Q: What does ML-r²SCAN give for BaMg2P2 (I4/mmm)?
A: The bulk modulus is 49.4 GPa.

Task: estimate the ML-r²SCAN result for La5Pt2Sn (I4/mcm).
Answer: bulk modulus 54 GPa

Task: estimate the ML-r²SCAN result for Pd6Ca2C (No. 225).
Answer: bulk modulus 130 GPa

Task: estimate the ML-r2SCAN+rVV10 result for BiAg2CsS3 (No. 14).
Answer: bulk modulus 35.5 GPa

Task: estimate the ML-r²SCAN result for TaTi7N8 (Pmmm).
Answer: bulk modulus 305 GPa

Task: estimate the ML-r2SCAN+rVV10 result for ordered Ba0.5Sr0.5AlInTe4 (No. 2).
Answer: bulk modulus 25.1 GPa

Q: What does ML-r²SCAN give for La17Se24 (No. 82)?
A: The bulk modulus is 63 GPa.

Q: What does ML-r²SCAN give for Ga2Ta2Si4Ge (No. 12)?
A: The bulk modulus is 146 GPa.

Task: estimate the ML-r2SCAN+U+rVV10 result for Cu3Ga4UH8O12F4 (No. 36).
Answer: bulk modulus 89 GPa

Task: estimate the ML-r2SCAN+U result for V2HfO6 (No. 2).
Answer: bulk modulus 177 GPa

Q: What does ML-r²SCAN give for Co5MgY12 (No. 71)?
A: The bulk modulus is 49.5 GPa.

Q: What does ML-r2SCAN+rVV10 give for ordered CdSe0.25S0.75 (No. 215)?
A: The bulk modulus is 60 GPa.

Task: estimate the ML-r²SCAN result for Co5Ga4Mn5Hf2Si2 (No. 107).
Answer: bulk modulus 137 GPa

Q: What does ML-r²SCAN give for Pd2V3Mn3Sm2 (No. 148)?
A: The bulk modulus is 81 GPa.

Task: estimate the ML-r2SCAN+rVV10 result for CrPtTe4 (No. 10).
Answer: bulk modulus 43.1 GPa

Task: estimate the ML-r²SCAN result for Te2MgSi (No. 11).
Answer: bulk modulus 29.8 GPa

Task: estimate the ML-r2SCAN+rVV10 result for AgIn2O2(OH)4 (P-1).
Answer: bulk modulus 95 GPa

Task: estimate the ML-r²SCAN result for Al3Pd2Nb (No. 123).
Answer: bulk modulus 164 GPa

Q: What does ML-r2SCAN+U give for Mo3HfCs2O12 (No. 1)?
A: The bulk modulus is 27.6 GPa.

Task: estimate the ML-r²SCAN result for Ga5Rh9Ca4 (No. 95).
Answer: bulk modulus 128 GPa

Q: What does ML-r2SCAN+rVV10 give for LiTlRa2Mg4W2O24As4 (No. 12)?
A: The bulk modulus is 78 GPa.

Task: estimate the ML-r2SCAN+U result for Fe2Al2Y2BaO10 (No. 14).
Answer: bulk modulus 148 GPa

Q: What does ML-r²SCAN give for Mg6AgGa (I4/mmm)?
A: The bulk modulus is 48.6 GPa.

Task: estimate the ML-r²SCAN result for Ir3MnHf4 (No. 139).
Answer: bulk modulus 209 GPa